CaVNiIr (P4/mmm); ML-DFT-r2SCAN; average acoustic velocity: 2.76 km/s
La3NbIn (Pm-3m); ML-DFT-r2SCAN; volume per atom: 31.2 Å³/atom
Mg3Mn2Ga (P4/mmm); ML-DFT-r2SCAN; Debye temperature (ΘD): 378 K
Nb2VIn (Fm-3m); ML-DFT-r2SCAN; DOS at the Fermi level (SOC included): 0.430 per eV per atom
Mn3NiIr12 (P4/mmm); ML-DFT-r2SCAN; transport spin polarization: 12 %
Na2RaSiO4 (P21/m); ML-DFT-r2SCAN; specific heat at constant volume at 298 K: 0.429 J g⁻¹ K⁻¹
Y2Pt9Al16 (Immm); ML-DFT-r2SCAN; volume-normalised absorption cross-section of a small spherical particle in water over 700–1350 nm: 5.36 μm²/μm³
C13H15NO (P-1); ML-r2SCAN+rVV10 shifted to the HSE06 gap; Abbe value: 22.0
V2PtO5 (P21/c); ML-DFT-r2SCAN; saturation magnetisation μ_0M_s: 0.120 T
Ba4Pt2SnTiO12 (R3m), K at the Ba position (K_{Ba}); ML-r2SCAN+rVV10, against HSE06's band edges; energy separation between the deepest defect level and the nearest band edge: 0.447 eV
Nd2TaSb24Ru8Pt (I4mm); ML-DFT-r2SCAN; reflectivity at 550 nm: 51.6 %
MgSi4O8 (C2221); ML-r2SCAN+U and HSE06; largest longitudinal open-circuit electric field per unit uniaxial stress: 33 mV m/N
In5O2Bi5 (C2/m); ML-r2SCAN+rVV10; reflectivity at 633 nm: 62.8 %
La2PtSb (Cmcm); ML-r2SCAN+rVV10; ε″ (interband, 1.5 eV): 11.6
VCr2PtZn (P4/mmm); ML-DFT-r2SCAN; Fermi-surface rms average of vF: 3.31 ×10⁵ m/s
Ca3NiGa3Ge2 (P-62m); ML-DFT-r2SCAN; ε″ (interband, 1.5 eV): 32.4